To the reader: each result here is what a machine-learned model estimates the named functional would give, not a calculation or measurement. Some random noise has been added.

ML-estimated HSE06 | the nearest-neighbour configuration of Nb at an interstitial site and one Mo atom in an interstitial position in Ge | association energy (energy released on pairing, with all species neutral) | 2.06 eV
For a system consisting of a defect pair in silicon with Ti at a site normally held by Si next to S on a host lattice site, the ML-estimated HSE06 neutral-pair binding energy is about 1.9 eV.
What does ML-estimated HSE06 give for the defect binding energy (pair and separate parts all uncharged, positive means bound) of the nearest-neighbour configuration of B at a site normally held by Ge and Hf at an interstitial site in Ge? about 1.1 eV.
The value we adopt for the ML-estimated HSE06 neutral binding energy (referenced to the two isolated neutral defects, positive if pairing is favoured) of a complex of the Al-on-Si substitution and Se on the Si sublattice at nearest-neighbour separation in SiGe, ordered as zinc blende (the real alloy is random) is 1.3 eV.
We consider an extra N atom between lattice sites attached to a vacancy decorated with two C on adjacent substitutional sites in silicon (remark: all defects neutral), for which the ML-estimated HSE06 interstitial-to-cluster binding energy is 3.1 eV.
The ML-estimated HSE06 value of the binding energy for the nearest-neighbour pair of the H_Si substitutional defect and Ni substituting for Si in silicon (remark: all defects neutral) is 1.37 eV.
For a defect pair in SiGe, ordered as zinc blende (the real alloy is random) with the S interstitial next to one Li atom in an interstitial position (remark: all defects neutral), we find the ML-estimated HSE06 binding energy to be 1.11 eV.
Within ML-estimated HSE06, the pair binding energy (neutral charge states, negative if unbound) for the nearest-neighbour configuration of Co on the Si sublattice and Ga on the Si sublattice in silicon comes to about 0.5 eV.
This section concerns the defect in Ge (Fd-3m) made by adding interstitial Cr to a single PV defect, whose trapping energy (energy released when the neutral cluster binds one more neutral interstitial) in ML-estimated HSE06 is about 3.9 eV.
Density functional theory with ML-estimated HSE06 puts the interstitial trapping energy for an interstitial Pd atom held at a monovacancy with one B substituted in its first shell in Si (Fd-3m) (remark: all defects neutral) at 4.5 eV.
Property: neutral-pair binding energy (positive when the pair is more stable than its separate neutral parts); system: a substitutional Ga atom and Re on a host lattice site side by side in Si (Fd-3m); ML-estimated HSE06 value: 0.55 eV.
